# Machine-learning estimates for materials that may not exist (not calculations)

With ML-r²SCAN, we obtain for LaY7Al4Si12 (space group Amm2, No. 38) a σ_abs/V for a small spherical nanoparticle in water at λ = 700–1350 nm of 5.01 μm²/μm³.
With ML-r²SCAN, we obtain for Th2ScZn14CoAu (space group I-4, No. 82) a σ_abs/V for a small spherical nanoparticle in water at λ = 700–1350 nm of 3.84 μm²/μm³.